compound; symmetry; theory; magnitude of the spin polarisation of the Fermi-level density of states [%]
Mg4MnGaN6; C2/m; ML-r2SCAN; 36
YTi6Fe3Rh3; Immm; ML-r2SCAN; 4
GdInN; I41md; ML-r2SCAN; 2
Fe8Ir2Ru3Rh; R-3m, no. 166; ML-r2SCAN; 30